These calculated values have been blurred a little, so none is exact

compound, space group, case, theory, remark, result
zinc-blende SiGe, -, "Ga_Si-Sn_Ge complex, an ordered alloy", approximate HSE06, Sn_Ge(0) can rearrange into a lower defect, binding energy (positive if they attract) (Ga_Si(-1) + Sn_Ge(0) → Ga_Si–Sn_Ge(-1)) 0 eV
monoclinic Ga2O3, -, "complex of indium on the gallium site and an extra, interstitial oxygen atom", approximate HSE06, -, complex binding energy for total charge 0 -0.12 eV
4H-SiC, -, Al at a Si site beside an Al atom occupying a Si site, approximate HSE06, -, "energy lowering upon pairing, Al_Si(-1) + Al_Si(-1) → Al_Si–Al_Si(-2) -0.6 eV"
wurtzite GaN, P63mc, Sn_Ga substitutional defect in the first coordination shell of B substituting for Ga, approximate HSE06, -, Fermi-level-dependent binding energy at mid-gap 0.28 eV
hexagonal BN, -, nearest-neighbour pair of Si at a site normally held by B and B occupying one N site, approximate HSE06, -, E_B (neutral) 2.07 eV
alpha-Al2O3, R-3c, complex of magnesium at an aluminum site and magnesium at an aluminum site, approximate HSE06, -, fixed-charge binding energy for Mg_Al(0) + Mg_Al(+1) → Mg_Al–Mg_Al(+1) 0.1 eV
InGaZnO4, P2/m, "nearest-neighbor pair of Sn in place of one Ga atom and a N atom occupying an O site, an ordered alloy", approximate HSE06, -, charge-conserving binding energy for N_O(-1) + Sn_Ga(+1) → N_O–Sn_Ga(0) 0.62 eV
zinc-blende GaAs, -, nearest-neighbor pair of a V_As vacancy and Zn substituting for Ga, approximate HSE06, v_As can rearrange into a lower defect, binding energy (positive if they attract) (between neutral defects) 1.73 eV
"hafnon, HfSiO4", -, substitutional F on the O site immediately neighbouring a single Si atom replacing Hf, approximate HSE06, -, binding energy (positive if they attract) (F_O(+1) + Si_Hf(-2) → F_O–Si_Hf(-1)) 2.12 eV